A fitted model's guesses for known or invented materials (not first-principles results).

orthorhombic Ag5Sc6Zn (No. 71) | ML-DFT-r2SCAN | volume per atom: 19.7 Å3/atom
tetragonal As2GePb (No. 122) | ML-r²SCAN+rVV10 | volume per atom: 26.9 Å3/atom